Estimated by a model fitted to DFT

Compound & Symmetry & System & Functional & Remark & Result \\
\hline
zinc-blende ZnSe & F$\bar{4}$3m, #216 & Zr-Nb pair (Zr$_\text{Zn}$–Nb$_\text{Zn}$) & ML-HSE06 & - & binding energy for E$_{F}$ = E$_{v}$ + E$_{g}$/2 (positive = bound) -0.51 eV \\
HfZrO$_{4}$ & Pc, #7 & Te-B pair (Te$_\text{O}$–B$_\text{Zr}$), atomically ordered alloy & estimated HSE06 & - & binding energy for B$_\text{Zr}$[1−] + Te$_\text{O}$[4+] ⇌ (B$_\text{Zr}$–Te$_\text{O}$)[3+] (positive = bound) 4.16 eV \\
cubic In$_{2}$O$_{3}$ & - & vacancy-Te pair (Va$_\text{In}$–Te$_\text{O}$) & ML-estimated HSE06 & - & binding energy for neutral pair from neutral constituents (positive = bound) 4.06 eV \\
Al$_{2}$O$_{3}$ & R$\bar{3}$c, #167 & diffusion of interstitial Nb, corundum, +3 charge state & ML-predicted HSE06 & - & migration barrier 3.47 eV \\
beta-Ga2O3 & C2/m & N on O's site next to interstitial O & surrogate HSE06 & shallow levels aren't counted & double donor level (1+/2+) above E$_{v}$ 1.83 eV \\
InGaZnO4 & P2/m & Na on Zn's site next to Y on Ga's site, an ordered alloy & ML-predicted HSE06 & - & binding energy for p-type limit, E$_{F}$ = E$_{v}$ (positive = bound) 0.15 eV \\
Y2O3 & Ia-3 & Cd migration by the vacancy mechanism, bixbyite, on Y's site, paired with a vacancy of Y, charge -4 & surrogate HSE06 & - & migration barrier 2.41 eV \\
zinc-blende SiGe & - & Li-Ag pair (Li$_\text{i}$–Ag$_\text{Si}$), atomically ordered alloy & surrogate HSE06 & shallow levels aren't counted & donor level (0/1+) above E$_{v}$ 0.1 eV \\
rutile SnO$_{2}$ & P4$_{2}$/mnm, #136 & N-Sc pair (N$_\text{i}$–Sc$_\text{Sn}$) & surrogate HSE06 & - & binding energy for Sc$_\text{Sn}$[1−] + N$_\text{i}$[2+] ⇌ (Sc$_\text{Sn}$–N$_\text{i}$)[1+] (positive = bound) 1.62 eV \\
2H-WSe$_{2}$ & - & Ti-As pair (Ti$_\text{W}$–As$_\text{Se}$) & estimated HSE06 & shallow levels aren't counted & double acceptor level (2−/1−) above E$_{v}$ 0.86 eV \\
monoclinic ZrO$_{2}$ & - & Co-C pair (Co$_\text{i}$–C$_\text{O}$) & ML-estimated HSE06 & - & binding energy for C$_\text{O}$[6+] + Co$_\text{i}$[2+] ⇌ (C$_\text{O}$–Co$_\text{i}$)[8+] (positive = bound) -1.79 eV \\
TiO$_{2}$ & I4$_{1}$/amd, #141 & O-vacancy-assisted migration of O-site F, anatase, +3 charge state & ML-predicted HSE06 & - & migration barrier 1.31 eV \\